Estimates for ideal, clean interfaces

TiAl(101) on top of HfC(001) / ML-r2SCAN+rVV10 (remark: this method has passed no lab check, and failed one on pairs that react) / ideal work of separation: 2.5 J/m²
VIr3(110) (Pm-3m) deposited on AlSb(110) (F-43m) / ML-r2SCAN+rVV10 (remark: this method failed a lab check: work of separation) / ideal work of separation: 3.2 J/m²
VIr3(110) (Pm-3m) deposited on Ca3GeO(121) (Imma) / ML-r2SCAN+rVV10 (remark: this method failed a lab check: work of separation) / ideal work of separation: 2.65 J/m²
PdAs2(100) (Pa-3) deposited on TbHg(100) (Pm-3m) / ML-r2SCAN+rVV10 / ideal work of separation: 3.05 J/m²
TaTe2(20-1) (C2/m) deposited on Ba3SnO(111) (Pm-3m) / ML-r2SCAN+rVV10 / ideal work of separation: 1.46 J/m²
TbMg(100) (Pm-3m) deposited on SnO(001) (P4/nmm) / ML-r2SCAN+rVV10 (remark: this method failed a lab check: work of separation) / ideal work of separation: 1.8 J/m²
Pm-3m K3OI(110) on Pm-3m K3AuO(110) / ML-r2SCAN+rVV10 / ideal work of separation: 0.77 J/m²
LaCu2(0001) (P6/mmm) deposited on PdCoO2(01-15) (R-3m) / ML-r2SCAN+rVV10 / ideal work of separation: 3.81 J/m²